## Mg12Bi2Te3AsSe11 in P2_1/m, neutral vacancy on the selenium sublattice, under selenium-rich conditions
ML-r2SCAN results
formation enthalpy: 2.20 eV

## VMoO3·3H2O in P2_1/c
ML-HSE06 results
estimated energy band gap: 3.02 eV

## a-B–Si–Al–O–N (18.6 at.% B, 15.5 at.% Si, 4.7 at.% Al, 51.4 at.% O and 9.8 at.% N)
ML-r2SCAN results
remark: a learned potential made the glass
static dielectric constant: 4.31

## AlVO3 in C2221, (101) surface, from the bulk band edges
ML-HSE06 results
ionisation energy: 6.07 eV

## Co8S3(PS4)(P2S7)7 in P1
ML-r2SCAN results
m_e*: 14.6 m_0

## Ta3Ge on top of a-ZrO2
ML-r2SCAN results
remark: a learned potential made the glass; this method failed a lab check
Φ_m,eff: 4.02 eV

## amorphous Ge65Sb13Se22
ML-r2SCAN with HSE06's shift results
remark: a learned potential made the glass; this method failed a lab check
estimated E_g (Tauc): 0.38 eV

## Ba2AgAtO6 in R-3
ML-r2SCAN results
enthalpy of formation: -1.54 eV per atom

## amorphous Si59Mg41 oxynitride with 55% N
ML-r2SCAN with HSE06's shift results
remark: a learned potential made the glass; this method failed a lab check
estimated E_g (Tauc): 4.75 eV

## film of magnesium chloride (0001) [P-3m1] on silicon(100) [Fd-3m]
ML-r2SCAN+rVV10 with HSE06 band edges results
band offset VBM(MgCl2) − VBM(Si): -3.96 eV

## LaNdYLuSc4O12 in Pmc21, (011) surface
ML-r2SCAN results
specific surface energy: 1.40 J m⁻²

## germanium telluride (110) [Fm-3m] grown on RbTmS2(0001) [R-3m]
ML-r2SCAN+rVV10 results
remark: this method failed a lab check
interfacial work of separation: 0.31 J m⁻²

## Cd2SeTe(110) covered by TaIr3
ML-r2SCAN with HSE06 band edges results
remark: this method failed a lab check
n-SBH: -0.20 eV

## I4/mcm BaTe2(112) on P6/mmm VB2(10-11)
ML-r2SCAN+rVV10 results
remark: this method failed a lab check
interfacial work of separation: 1.18 J m⁻²

## Ni2CrO5 in I4_1/amd
ML-r2SCAN+U results
enthalpy of formation: -1.36 eV per atom

## CuAl2 on AlGaAs2(110)
ML-r2SCAN results
specific interfacial energy: 0.94 J m⁻²